Neural-network predictions for possibly hypothetical materials (not calculations)

With ML-r²SCAN+rVV10, we obtain for orthorhombic Y₅ScSb₂ in Pbam a resistivity–mean free path product (ρλ) of 32 ×10⁻¹⁶ Ω m².
Calculations on Ta3AlCu5 in Amm2 with ML-r²SCAN yield a resistivity–mean free path product (ρλ) of 17 ×10⁻¹⁶ Ω m².
With ML-r²SCAN, we obtain for cubic ordered Sr₀.₅Ca₀.₅Al₂ in F4̄3m a resistivity–mean free path product (ρλ) of 12 ×10⁻¹⁶ Ω m².
Calculations on SrCaZnPt in Amm2 with ML-r²SCAN yield a resistivity–mean free path product (ρλ) of 19 ×10⁻¹⁶ Ω m².
With ML-r²SCAN+rVV10, we obtain for monoclinic SrLa₂HfAs₄ in P2/m a resistivity–mean free path product (ρλ) of 131 ×10⁻¹⁶ Ω m².
Calculations on Nb3Pt2Ga3Ge in P-62m with ML-r²SCAN yield a resistivity–mean free path product (ρλ) of 28 ×10⁻¹⁶ Ω m².
With ML-r²SCAN, we obtain for cubic LaRh₄Sb₁₂ in Im3̄ a resistivity–mean free path product (ρλ) of 30 ×10⁻¹⁶ Ω m².
With ML-r²SCAN, we obtain for ZrTaCo2 in Amm2 a resistivity–mean free path product (ρλ) of 15 ×10⁻¹⁶ Ω m².
With ML-r²SCAN, we obtain for trigonal RuSi₄ in P3₁21 a resistivity–mean free path product (ρλ) of 74 ×10⁻¹⁶ Ω m².
Calculations on Zr2TiNi in P4mm with ML-r²SCAN yield a resistivity–mean free path product (ρλ) of 13 ×10⁻¹⁶ Ω m².
With ML-r²SCAN, we obtain for Hf4PtNbB2 in P-6m2 a resistivity–mean free path product (ρλ) of 14 ×10⁻¹⁶ Ω m².
With ML-r²SCAN, we obtain for Ba3Nb3In4Ir in P-3m1 a resistivity–mean free path product (ρλ) of 30 ×10⁻¹⁶ Ω m².
Calculations on monoclinic ZrTi₂ in C2/m with ML-r²SCAN yield a resistivity–mean free path product (ρλ) of 17 ×10⁻¹⁶ Ω m².
With ML-r²SCAN, we obtain for Mn15ZnNi16Sb2Pd5 in Fm-3m a resistivity–mean free path product (ρλ) of 16 ×10⁻¹⁶ Ω m².
Calculations on PuNiSn5Ge5Ru8 in P4/mmm with ML-r²SCAN yield a resistivity–mean free path product (ρλ) of 38 ×10⁻¹⁶ Ω m².
Calculations on orthorhombic MnLiW₁₂ in Amm2 with ML-r²SCAN yield a resistivity–mean free path product (ρλ) of 16 ×10⁻¹⁶ Ω m².
Calculations on orthorhombic Ti₁₅NbCu₂C₁₄ in Cmm2 with ML-r²SCAN yield a resistivity–mean free path product (ρλ) of 23 ×10⁻¹⁶ Ω m².
With ML-r²SCAN, we obtain for cubic Cr₃Fe₂N in P4₁32 a resistivity–mean free path product (ρλ) of 40 ×10⁻¹⁶ Ω m².
With ML-r²SCAN, we obtain for monoclinic Hf₁₀Ti₂V₃Si₁₁ in P2₁/c a resistivity–mean free path product (ρλ) of 31 ×10⁻¹⁶ Ω m².
With ML-r²SCAN+rVV10, we obtain for trigonal BaCaAu₂Sb₂ in P3̄m1 a resistivity–mean free path product (ρλ) of 279 ×10⁻¹⁶ Ω m².
With ML-r²SCAN, we obtain for tetragonal Zr₅Co₄P₄ in I4/m a resistivity–mean free path product (ρλ) of 28 ×10⁻¹⁶ Ω m².
With ML-r²SCAN, we obtain for LaCo2 in P63/mmc a resistivity–mean free path product (ρλ) of 25 ×10⁻¹⁶ Ω m².
With ML-r²SCAN, we obtain for tetragonal Lu₃MgRu₂ in P4/mmm a resistivity–mean free path product (ρλ) of 14 ×10⁻¹⁶ Ω m².
Calculations on tetragonal Be₃Ga₁₂FeRu₈ in P4/mmm with ML-r²SCAN yield a resistivity–mean free path product (ρλ) of 22 ×10⁻¹⁶ Ω m².
Calculations on cubic Fe₃Sn₂S₂ in I2₁3 with ML-r²SCAN yield a resistivity–mean free path product (ρλ) of 35 ×10⁻¹⁶ Ω m².
Calculations on tetragonal WFe₄Sn₃ in P4/mmm with ML-r²SCAN yield a resistivity–mean free path product (ρλ) of 21 ×10⁻¹⁶ Ω m².
Calculations on rhombohedral Fe₃CoP₄ in R3 with ML-r²SCAN yield a resistivity–mean free path product (ρλ) of 50 ×10⁻¹⁶ Ω m².
With ML-r²SCAN, we obtain for monoclinic Te₂Ir₅Rh₅ in Cm a resistivity–mean free path product (ρλ) of 13 ×10⁻¹⁶ Ω m².
With ML-r²SCAN, we obtain for tetragonal La₂YCa₄Al₃ in P4̄m2 a resistivity–mean free path product (ρλ) of 44 ×10⁻¹⁶ Ω m².
Calculations on monoclinic Pd₂Zn₃Si₂ in C2/m with ML-r²SCAN yield a resistivity–mean free path product (ρλ) of 15 ×10⁻¹⁶ Ω m².
Calculations on monoclinic ZrAgPt₆ in C2/m with ML-r²SCAN yield a resistivity–mean free path product (ρλ) of 14 ×10⁻¹⁶ Ω m².
Calculations on AgTeMoP3C in C2/m with ML-r²SCAN yield a resistivity–mean free path product (ρλ) of 62 ×10⁻¹⁶ Ω m².